# Neural-network predictions for real and hypothetical materials

ML-DFT-r2SCAN run on Sr₅Rh₂Sb (I4/mcm) finished: elastic constant (C44) = 20 GPa
ML-r2SCAN+rVV10 run on K4Y4MgZn3Te12 (P21) finished: Debye temperature = 191 K
ML-DFT-r2SCAN run on Cr₂Mn₃Si (C2/m) finished: spin polarisation of current = 21 %
ML-DFT-r2SCAN run on HfZrPtCu (Amm2) finished: daylight through a 10 nm film = 27 %